Surrogate-model predictions

Q: What does ML-predicted r2SCAN+rVV10 give for V2C (110) with a TiSi (110) overlayer?
A: The ideal work of separation is 4.81 J m-2.

Q: What does ML-predicted r2SCAN+rVV10 give for Pt (100) with a V3B4 (110) overlayer?
A: The ideal work of separation is 4.84 J m-2.

Q: What does ML-predicted r2SCAN+rVV10 give for P4/mmm MnPd(110) on Pm-3m LaCd(110)?
A: The ideal work of separation is 2.53 J m-2.

Task: estimate the ML-predicted r2SCAN+rVV10 result for corundum-structured Al2O3 (11−20) covered by CuPd (110) (remark: this method failed a lab check: a work of adhesion's change between two substrates).
Answer: ideal work of separation 1.35 J m-2

Task: estimate the ML-predicted r2SCAN+rVV10 result for TiTe2 (0001) with a Li (111) overlayer.
Answer: ideal work of separation 1.48 J m-2

Q: What does ML-predicted r2SCAN+rVV10 give for P213 PdGa(100) on Im-3m Li(100)?
A: The ideal work of separation is 2.06 J m-2.

Q: What does ML-predicted r2SCAN+rVV10 give for YScO3 (100) with a Fe4N (100) overlayer (remark: this method failed a lab check: work of separation)?
A: The ideal work of separation is 2.15 J m-2.

Task: estimate the ML-predicted r2SCAN+rVV10 result for Al-ended Nb2AlC (0001) covered by Pt (001) (remark: this method has passed no lab check, and failed one on pairs that react).
Answer: ideal work of separation 5.8 J m-2

Q: What does ML-predicted r2SCAN+rVV10 give for NaMgAs (001) with a Na3OCl (100) overlayer?
A: The ideal work of separation is 1.04 J m-2.

Task: estimate the ML-predicted r2SCAN+rVV10 result for SrSb2O6 (11-20) with a NbAu2 (10-10) overlayer (remark: this method failed a lab check: work of separation).
Answer: ideal work of separation 3.71 J m-2

Q: What does ML-predicted r2SCAN+rVV10 give for Pm-3m YPd3(100) on Fm-3m Au(100)?
A: The ideal work of separation is 3.59 J m-2.

Task: estimate the ML-predicted r2SCAN+rVV10 result for HfW2 (111) with a NbIr3 (100) overlayer.
Answer: ideal work of separation 6.55 J m-2

Q: What does ML-predicted r2SCAN+rVV10 give for P4/mmm FeNi(001) on Cmcm MgTi2O5(110) (remark: this method failed a lab check: work of separation)?
A: The ideal work of separation is 1.49 J m-2.

Q: What does ML-predicted r2SCAN+rVV10 give for BaTiF6 (01-12) with a Mg (10-11) overlayer (remark: this method failed a lab check: work of separation)?
A: The ideal work of separation is 0.8 J m-2.

Q: What does ML-predicted r2SCAN+rVV10 give for ZnO (10-10) with a Nb3Pt (111) overlayer (remark: this method failed a lab check: work of separation)?
A: The ideal work of separation is 2.59 J m-2.

Q: What does ML-predicted r2SCAN+rVV10 give for cubic ZnS (110) with a ZnSnP2 (100) overlayer?
A: The ideal work of separation is 0.46 J m-2.

Task: estimate the ML-predicted r2SCAN+rVV10 result for TiSi2 (111) (Fddd) with a TaC (100) overlayer.
Answer: ideal work of separation 1.63 J m-2

Q: What does ML-predicted r2SCAN+rVV10 give for In2S3 (001) with a ScS (100) overlayer (remark: this method failed a lab check: work of separation)?
A: The ideal work of separation is 1.25 J m-2.